Predictions of a model fitted to DFT for real and hypothetical materials (not simulated directly).

Hf2WCr3 (#194)
functional: ML-DFT-r2SCAN
bulk modulus: 151 GPa

junction between In0.1875Al0.125Ga0.6875As0.125P0.875 and GaSb0.25As0.75 (substrate: AlAs0.0625P0.9375(001))
functional: ML-HSE06 + spin-orbit coupling
remark: this method failed a lab check
hole barrier from the first layer into the second: -1.0 eV